Machine-learning estimates (not first-principles results):

## Y3Si5 on β-Ga2O3(001)
ML-r²SCAN with HSE06 band edges results
remark: this method failed a lab check
E_c − E_F at the interface: -0.10 eV